Estimates, from a fitted model

For each compound: ML-estimated bulk modulus [GPa]; ML-estimated average atomic volume [Å³]; ML-estimated melting point [K]; ML-estimated Debye temperature Θ_D [K]
ZrNbRuC = 220, 14.4, 2236, 422
Nd2BaTe4 = 39.3, 36, 1659, 176
Na3PBr3Cl3 = 14.8, 27, 528, 171
tricobalt phosphide (I-4, #82) = 196, 11.0, 1384, 423
S2CoClO5 = 26.0, 15.4, 667, 288
BiClI8Pt2Te = 16.6, 37, 646, 113
Mg0.097Ti0.52Ca0.873Si1.5O5 = 129, 11.7, 1673, 632
PbMn2O4 (Pnma, #62) = 102, 12.2, 1457, 349